# Machine-learning estimates for possibly hypothetical materials

crystal & symmetry & theory & result \\
\hline
Nb$_{2}$MgSe$_{4}$ & C2/m & ML-r2SCAN & energy of formation -1.11 eV per atom \\
I41/amd In2S3(001) on P-3m1 BaMg2As2(0001) & - & ML-r²SCAN+rVV10 with HSE06 band edges & valence offset (film less substrate) -1.27 eV \\